Predictions of a model fitted to DFT for real and hypothetical materials (not first-principles results)

With ML-r2SCAN+U, we obtain for the (2 2 1) surface plane of vanadium(III) chloride (VCl3) (space group C2/c) (from the bulk band edges) an E_vac − E_VBM of 7.08 eV.
With ML-DFT-HSE06, we obtain for a LaMnInO5(1 1 0) slab (space group P42nm) (from the bulk band edges) an E_vac − E_VBM of 6.49 eV.
Calculations on a KNaSr2AsP3I6(1 0 0) slab (space group P1) (from the bulk band edges) with ML-r2SCAN+rVV10 yield an E_vac − E_VBM of 5.45 eV.
With ML-r2SCAN+rVV10, we obtain for a CuGaTeH(1 3 1) slab (space group Pbcn) (from the bulk band edges) an E_vac − E_VBM of 4.85 eV.
Calculations on the (11-20) surface of La6Nb4ClO18 (space group R3) (from the bulk band edges) with ML-DFT-r2SCAN yield an E_vac − E_VBM of 3.19 eV.
Calculations on a CaAlPO5(1 1 0) slab (space group C2/c) (from the bulk band edges) with ML-DFT-HSE06 yield an E_vac − E_VBM of 8.31 eV.
With ML-DFT-HSE06, we obtain for the (100) surface of Sr3B3N5 (space group P-1) (from the bulk band edges) an E_vac − E_VBM of 3.65 eV.
With ML-DFT-HSE06, we obtain for an AgGaOS(0 1 0) slab (space group Cc) (from the bulk band edges) an E_vac − E_VBM of 6.69 eV.